Estimates from a network trained on simulations for known or invented materials (not calculations)

ML-DFT (r2SCAN) run on tetragonal BaZn2SnGe in I4mm, tetragonal, neutral Vac_Ba defect, under barium-rich conditions finished: change of net moment = -0.01 μB
ML-DFT (r2SCAN) run on hexagonal TiW4S8 in P63/mmc, hexagonal, neutral Vac_Ti defect, under titanium-rich conditions finished: change of net moment = 0.01 μB
ML-DFT (r2SCAN) run on Sc2SnO in Pnma, neutral O vacancy, O-rich finished: change of net moment = 0.01 μB
ML-DFT (r2SCAN) run on Cd2B6O11 in P21/c, neutral O vacancy, O-rich finished: change of net moment = 0.00 μB